| Compound | Symmetry | System | Method | Remark | Result |
|---|---|---|---|---|---|
| TiAlN₂(001) [rock salt (100)] deposited on ZrTe₃(001) | - | - | ML-r2SCAN+rVV10 | this method failed a lab check | interface separation energy 1.4 J m⁻² |
| cubic Ca₈N₄P | #216 | Pᵢ center | ML-r2SCAN with HSE06 band edges | further charges may be stable | (+/0) defect level above the top of the valence band 0.4 eV |
| amorphous Ag₀.₁₇As₀.₅₁Se₀.₃₂ | - | - | ML-r2SCAN+rVV10 | a learned potential made the glass | Young's modulus 31 GPa |
| amorphous Si58Ta42 oxide | - | - | ML-r2SCAN | a learned potential made the glass | predicted band gap including tail states 4.1 eV |